## BiPtScO6 [P42nm, tetragonal], 300 K
ML-r²SCAN results
lattice thermal conductivity along the c axis: 14.7 W m-1 K-1

## CaB4O7 (calcium tetraborate) [Pnma, orthorhombic], 300 K
ML-r²SCAN results
lattice thermal conductivity along the c axis: 10.7 W m-1 K-1

## RaUSe4 [C2/m, monoclinic], 300 K
ML-r²SCAN+rVV10 results
lattice thermal conductivity along the c axis: 1.14 W m-1 K-1

## Na2InSbS4 [Pmma, orthorhombic], 300 K
ML-r²SCAN results
lattice thermal conductivity along the c axis: 1.03 W m-1 K-1

## BaAg2GeSe4 [I222, orthorhombic], 300 K
ML-r²SCAN+rVV10 results
lattice thermal conductivity along the c axis: 0.62 W m-1 K-1

## LuNiO2 [I41/amd], at 300 K
ML-r²SCAN results
lattice thermal conductivity along the c axis: 7.8 W m-1 K-1

## MnTh2S5 [C2/c, monoclinic], 300 K
ML-r²SCAN results
lattice thermal conductivity along the c axis: 1.68 W m-1 K-1

## RbAs4O6I [P6/mmm], at 300 K
ML-r²SCAN+rVV10 results
lattice thermal conductivity along the c axis: 0.83 W m-1 K-1

## Rb3GdSc2O6 [C2/m, monoclinic], 300 K
ML-r²SCAN results
lattice thermal conductivity along the c axis: 3.44 W m-1 K-1

## Cs2AgF4 [P21/c], at 300 K
ML-r²SCAN results
lattice thermal conductivity along the c axis: 0.71 W m-1 K-1

## Ba3ScAlO6 [R3m, rhombohedral], 300 K
ML-r²SCAN results
lattice thermal conductivity along the c axis: 3.7 W m-1 K-1

## PbWO4 (lead tungstate) [P21/c, monoclinic], 300 K
ML-r²SCAN results
lattice thermal conductivity along the c axis: 1.24 W m-1 K-1

## ZnAl2GeSe6 [P2, monoclinic], 300 K
ML-r²SCAN+rVV10 results
lattice thermal conductivity along the c axis: 4.9 W m-1 K-1

## Sb4Se5S [P21/m], at 300 K
ML-r²SCAN+rVV10 results
lattice thermal conductivity along the c axis: 0.43 W m-1 K-1

## BiGaTe [P-1], at 300 K
ML-r²SCAN+rVV10 results
lattice thermal conductivity along the c axis: 1.37 W m-1 K-1

## InWO4 [P2/c], at 300 K
ML-r²SCAN results
lattice thermal conductivity along the c axis: 10.8 W m-1 K-1

## ZnS2O7 (zinc disulfate) [P-1, triclinic], 300 K
ML-r²SCAN results
lattice thermal conductivity along the c axis: 1.43 W m-1 K-1

## Fe3Ag6Sn3Se4S8 [Pmn21, orthorhombic], 300 K
ML-r²SCAN+rVV10 results
lattice thermal conductivity along the c axis: 0.64 W m-1 K-1

## Sr2ZnSbAs [P21/m], at 300 K
ML-r²SCAN+rVV10 results
lattice thermal conductivity along the c axis: 1.28 W m-1 K-1

## LuAcS3 [Cmcm, orthorhombic], 300 K
ML-r²SCAN results
lattice thermal conductivity along the c axis: 2.63 W m-1 K-1

## Y3NS3 [Pnma], at 300 K
ML-r²SCAN results
lattice thermal conductivity along the c axis: 2.39 W m-1 K-1

## BiTaO4 (bismuth tantalate) [C2/c, monoclinic], 300 K
ML-r²SCAN results
lattice thermal conductivity along the c axis: 2.84 W m-1 K-1

## InSc3N4 [Cm, monoclinic], 300 K
ML-r²SCAN results
lattice thermal conductivity along the c axis: 25.2 W m-1 K-1

## BaCoO2 [P3121, trigonal], 300 K
ML-r²SCAN results
lattice thermal conductivity along the c axis: 3.01 W m-1 K-1